Estimated by a model fitted to DFT

silicon carbide (100) [F-43m]/tetragonal lead titanate (210) interface; ML-estimated r²SCAN+rVV10; W_sep 3.78 J m-2
orthorhombic IrGe(001)/vacancy-ordered double perovskite cesium zirconium chloride (100) interface; ML-estimated r²SCAN+rVV10 (remark: this method failed a lab check: work of separation); W_sep 0.27 J m-2
sodium(110) on C49-structured titanium disilicide (010); ML-estimated r²SCAN+rVV10 (remark: this method has passed no lab check, and failed one on pairs that react); W_sep 1.21 J m-2
platinum(111) on zinc aluminate (001); ML-estimated r²SCAN+rVV10 (remark: this method failed a lab check: a work of adhesion's change between two substrates); W_sep 0.98 J m-2